Surrogate-model predictions

Co(0001) [P6₃/mmc]/Cu₂HgSiTe₄(110) [I4̄2m]; ML-r²SCAN+rVV10 (remark: this method failed a lab check: work of separation); work of separation: 1.5 J/m²
HoN(100) [Fm3̄m]/CaIn₂P₂(0001) [P6₃/mmc]; ML-r²SCAN+rVV10; work of separation: 1.2 J/m²
Fm-3m Rb2TeCl6(111) on R-3m GeSb2Te4(0001); ML-r²SCAN+rVV10; work of separation: 0.2 J/m²
Im-3m W(100) on R-3m RbHoSe2(10-14); ML-r²SCAN+rVV10 (remark: this method failed a lab check: work of separation); work of separation: 1.4 J/m²
Al(111) [Fm3̄m]/LaCuO₂(112̄0) [R3̄m]; ML-r²SCAN+rVV10 (remark: this method failed a lab check: work of separation); work of separation: 1.2 J/m²
Bi(0001) [R3̄m]/Cu₂CdSnS₄(001) [I4̄2m]; ML-r²SCAN+rVV10 (remark: this method failed a lab check: work of separation); work of separation: 0.4 J/m²
HgIn(011̄2) [R3̄m]/TmOI(001) [P4/nmm]; ML-r²SCAN+rVV10 (remark: this method failed a lab check: work of separation); work of separation: 0.4 J/m²
Ta₂Ni(101) [I4/mcm]/Ru(101̄1) [P6₃/mmc]; ML-r²SCAN+rVV10; work of separation: 6 J/m²
Fm-3m NiSi2(110) on C2/c Ta6S(10-1); ML-r²SCAN+rVV10; work of separation: 3.1 J/m²
Fddd TiSi2(111) on Fdd2 Sr3P4(110); ML-r²SCAN+rVV10 (remark: this method failed a lab check: work of separation); work of separation: 1.1 J/m²
Ba₂Nb₅O₉(001) [P4/mmm]/Mo(110) [Im3̄m]; ML-r²SCAN+rVV10; work of separation: 2.1 J/m²
R-3m KSmS2(10-11) on I-42d AgGaS2(110); ML-r²SCAN+rVV10; work of separation: 0.5 J/m²
Mo₃Ge(110) [Pm3̄n]/TiSi(001) [Pnma]; ML-r²SCAN+rVV10; work of separation: 4 J/m²
RuAl(100) [Pm3̄m]/SrAg₅(101̄0) [P6/mmm]; ML-r²SCAN+rVV10; work of separation: 2.7 J/m²
WB(001) [I4₁/amd]/IrGe₄(0001) [P3₁21]; ML-r²SCAN+rVV10; work of separation: 2.8 J/m²
P31c Si3N4(10-10) on P-4m2 AlInP2(112) [zincblende (110)]; ML-r²SCAN+rVV10; work of separation: 2 J/m²
BaAl₂Te₄(100) [P4/nbm]/KCl(100) [Fm3̄m]; ML-r²SCAN+rVV10; work of separation: 0.2 J/m²
I-42d CuAlS2(101) on Fd-3m ZnAl2O4(110); ML-r²SCAN+rVV10; work of separation: 1.5 J/m²
Li(110) on Ti2N(110) (anti-rutile structure); ML-r²SCAN+rVV10 (remark: this method has passed no lab check, and failed one on pairs that react); work of separation: 1.9 J/m²
Mo₅Si₃(100) [I4/mcm]/TbAsO₄(110) [I4₁/amd]; ML-r²SCAN+rVV10 (remark: this method failed a lab check: work of separation); work of separation: 1.4 J/m²
CsAuCl₃(112) [I4/mmm]/Ca₂Nb₂O₇(110) [Fd3̄m]; ML-r²SCAN+rVV10; work of separation: 0.2 J/m²
R-3m Ti5Al2C3(0001) on Fm-3m HoS(100); ML-r²SCAN+rVV10; work of separation: 2.3 J/m²
Pt₂Si₃(0001) [P6₃/mmc]/Cu₂GeTe₃(010) [Imm2]; ML-r²SCAN+rVV10; work of separation: 1.1 J/m²
Al(100) [Fm3̄m]/Ar(100) [Fm3̄m]; ML-r²SCAN+rVV10 (remark: this method failed a lab check: work of separation); work of separation: 0.2 J/m²